# Machine-learning estimates for materials that may not exist

Q: What does ML-r2SCAN with HSE06 band edges give for the Sc5Si3/InAs(001) metal-semiconductor junction (remark: this method failed a lab check)?
A: The electron Schottky barrier is -0.5 eV.

Q: What does ML-r2SCAN with HSE06 band edges give for the ZrMo2/AlN(10-10) metal-semiconductor junction (remark: this method failed a lab check)?
A: The electron Schottky barrier is 2.6 eV.

Task: estimate the ML-r2SCAN with HSE06 band edges result for the V2C/Si(001) metal-semiconductor junction, with interfacial In (remark: this method failed a lab check).
Answer: electron Schottky barrier 0.5 eV

Q: What does ML-r2SCAN with HSE06 band edges give for WB on AlN(000-1) (remark: this method failed a lab check)?
A: The electron Schottky barrier is 2.3 eV.

Task: estimate the ML-r2SCAN with HSE06 band edges result for the Y3Au2/AlGaN2(10-10) metal-semiconductor junction (remark: this method failed a lab check).
Answer: electron Schottky barrier 1.8 eV

Task: estimate the ML-r2SCAN with HSE06 band edges result for the W5Si3/6H-SiC(000-1) metal-semiconductor junction (remark: this method failed a lab check).
Answer: electron Schottky barrier 1.2 eV

Q: What does ML-r2SCAN with HSE06 band edges give for the ZrRu2/α-Ga2O3(0001) metal-semiconductor junction (remark: this method failed a lab check)?
A: The electron Schottky barrier is 0.3 eV.

Task: estimate the ML-r2SCAN with HSE06 band edges result for Pt2Te3 on AlN(000-1) (remark: this method failed a lab check).
Answer: electron Schottky barrier 3.8 eV

Task: estimate the ML-r2SCAN with HSE06 band edges result for the TiNi/diamond(001) metal-semiconductor junction (remark: this method failed a lab check).
Answer: electron Schottky barrier 3.9 eV

Task: estimate the ML-r2SCAN with HSE06 band edges result for the Pt/AlGaN2(0001) metal-semiconductor junction (remark: this method failed a lab check).
Answer: electron Schottky barrier 2.5 eV

Q: What does ML-r2SCAN with HSE06 band edges give for the NiP3/diamond(001) metal-semiconductor junction (remark: this method failed a lab check)?
A: The electron Schottky barrier is 4.1 eV.

Q: What does ML-r2SCAN with HSE06 band edges give for LaPt5 on diamond(001) (remark: this method failed a lab check)?
A: The electron Schottky barrier is 4.3 eV.

Q: What does ML-r2SCAN with HSE06 band edges give for the AuAl2/Si(001) metal-semiconductor junction, with interfacial Pt (remark: this method failed a lab check)?
A: The electron Schottky barrier is 0.6 eV.

Q: What does ML-r2SCAN with HSE06 band edges give for PdGe on InP(110) (remark: this method failed a lab check)?
A: The electron Schottky barrier is 0.4 eV.

Task: estimate the ML-r2SCAN with HSE06 band edges result for the MgIn/H-terminated diamond(001) metal-semiconductor junction (remark: this method failed a lab check).
Answer: electron Schottky barrier 4.9 eV

Task: estimate the ML-r2SCAN with HSE06 band edges result for the TiAl2/AlGaN2(10-10) metal-semiconductor junction (remark: this method failed a lab check).
Answer: electron Schottky barrier 1.4 eV

Task: estimate the ML-r2SCAN with HSE06 band edges result for the RhGa/AlGaN2(10-10) metal-semiconductor junction (remark: this method failed a lab check).
Answer: electron Schottky barrier 2.0 eV

Task: estimate the ML-r2SCAN with HSE06 band edges result for the ScPt3/Si(110) metal-semiconductor junction, with interfacial Ga (remark: this method failed a lab check).
Answer: electron Schottky barrier 0.6 eV

Q: What does ML-r2SCAN with HSE06 band edges give for the Y3Ge5/H-terminated diamond(001) metal-semiconductor junction (remark: this method failed a lab check)?
A: The electron Schottky barrier is 4.0 eV.

Task: estimate the ML-r2SCAN with HSE06 band edges result for the V3Pt/AlP(001) metal-semiconductor junction (remark: this method failed a lab check).
Answer: electron Schottky barrier 0.7 eV

Task: estimate the ML-r2SCAN with HSE06 band edges result for the Ti3AlC2/O-terminated diamond(111) metal-semiconductor junction (remark: this method failed a lab check).
Answer: electron Schottky barrier 3.7 eV

Q: What does ML-r2SCAN with HSE06 band edges give for the VNi2Ga/c-BN(001) metal-semiconductor junction (remark: this method failed a lab check)?
A: The electron Schottky barrier is 3.2 eV.

Q: What does ML-r2SCAN with HSE06 band edges give for the Co/AlN(000-1) metal-semiconductor junction (remark: this method failed a lab check)?
A: The electron Schottky barrier is 3.0 eV.

Task: estimate the ML-r2SCAN with HSE06 band edges result for the Au2Pb/InAlAs2(001) metal-semiconductor junction (remark: this method failed a lab check).
Answer: electron Schottky barrier 0.7 eV

Q: What does ML-r2SCAN with HSE06 band edges give for the Ti4P3/Si(110) metal-semiconductor junction (remark: this method failed a lab check)?
A: The electron Schottky barrier is 0.4 eV.

Q: What does ML-r2SCAN with HSE06 band edges give for the PdCu3/CdSe(10-10) metal-semiconductor junction (remark: this method failed a lab check)?
A: The electron Schottky barrier is 0.0 eV.

Task: estimate the ML-r2SCAN with HSE06 band edges result for the MoSi2/AlGaN2(0001) metal-semiconductor junction (remark: this method failed a lab check).
Answer: electron Schottky barrier 2.0 eV

Q: What does ML-r2SCAN with HSE06 band edges give for the PtBi2/Si(111) metal-semiconductor junction, with interfacial S (remark: this method failed a lab check)?
A: The electron Schottky barrier is 0.6 eV.

Task: estimate the ML-r2SCAN with HSE06 band edges result for the MoNi4/α-Ga2O3(0001) metal-semiconductor junction (remark: this method failed a lab check).
Answer: electron Schottky barrier 1.2 eV

Task: estimate the ML-r2SCAN with HSE06 band edges result for YB12 on AlGaN2(0001) (remark: this method failed a lab check).
Answer: electron Schottky barrier 1.6 eV

Q: What does ML-r2SCAN with HSE06 band edges give for the TiGa3/H-terminated diamond(110) metal-semiconductor junction (remark: this method failed a lab check)?
A: The electron Schottky barrier is 4.9 eV.

Q: What does ML-r2SCAN with HSE06 band edges give for the RuSb/Ga2AsSb(001) metal-semiconductor junction (remark: this method failed a lab check)?
A: The electron Schottky barrier is 0.2 eV.